Machine-learning estimates for possibly hypothetical materials (not first-principles results):

MgVO3 (Cmcm)
functional: ML-r²SCAN+U shifted to the HSE06 gap
direct absorption at 589 nm: 0.0 per μm

Y3Sc3Be2Al6O20 (P-1)
functional: ML-DFT-r2SCAN
strongest infrared line's intensity: 2708 km/mol

CaAsSb (Cmcm)
functional: ML-r²SCAN+rVV10
colour CIELAB (L*): 80.3

AcMn3Cr4O12 (Im-3)
functional: ML-r²SCAN+U
gap slope with pressure: 7 meV/GPa

Na2Se2O8 (P-1), 300 K
functional: ML-DFT-r2SCAN
frequency below which heat is carried (50%): 46.4 cm-1

manganese metastannate (Cmcm)
functional: ML-r²SCAN+U shifted to the HSE06 gap
onset of direct absorption at 1 per μm: 2.93 eV

VPd6Cu5 (P4_2/mnm)
functional: ML-DFT-r2SCAN
reflectance (633 nm): 68.6 %

RbBa3BiO6 (R-3c)
functional: ML-DFT-r2SCAN
electron mass (in the ab plane): 0.61 m_e

Sr2AsN3 (Cmce)
functional: ML-r²SCAN shifted to the HSE06 gap
onset of direct absorption at 1 per μm: 3.62 eV

C11H11CuNO7 (P-1)
functional: ML-r²SCAN+rVV10 shifted to the HSE06 gap
estimated onset above band gap: 0.254 eV

Y2Ir8Sb (Amm2)
functional: ML-DFT-r2SCAN
interband ε2 (0.75 eV): 73

Y3CuZn3 (C2/m)
functional: ML-DFT-r2SCAN
wavelength (dip in reflectance): 425 nm